## Co$_5$Fe$_6$ (space group C2/m, No. 12), neutral cobalt vacancy, Co-rich
ML-r²SCAN results
formation energy: 2.10 eV

## C$_2$Sc$_2$Zr (space group Fddd, No. 70), neutral carbon vacancy, C-rich
ML-r²SCAN results
formation energy: 2.17 eV

## HgMg$_2$S$_4$Zn (space group I$\bar{4}$, No. 82), neutral sulfur vacancy, S-rich
ML-r²SCAN results
formation energy: 2.66 eV

## SrRu2Ga3 (space group Cmcm), neutral Ru vacancy, Ru-rich
ML-r²SCAN results
formation energy: 1.00 eV

## Ca$_3$Mg$_8$Sc (space group P2/m, No. 10), neutral calcium vacancy, Ca-rich
ML-r²SCAN results
formation energy: 1.61 eV

## HfN$_4$TiZr$_2$ (space group R3m, No. 160), neutral nitrogen vacancy, N-rich
ML-r²SCAN results
formation energy: 3.25 eV

## MgAlPO (space group P2), neutral Mg vacancy, Mg-rich
ML-r²SCAN results
formation energy: 4.53 eV

## AcAsCdSe (space group Pmmn, No. 59), neutral selenium vacancy, Se-rich
ML-r2SCAN+rVV10 results
formation energy: 4.25 eV